Learned estimates of DFT results for known or invented materials (not calculations).

We ran ML-DFT (r2SCAN) on Mo5AlO9 in P-3 (remark: without LO-TO splitting) and found that its highest-frequency Γ mode without LO–TO splitting is 716 cm-1.
We ran ML-hybrid DFT (HSE06) on a Si monovacancy in HfSiO4 (hafnium orthosilicate) in I41/a (remark: further charges may be stable) and found that its acceptor ionization energy (0/-) is 2.02 eV.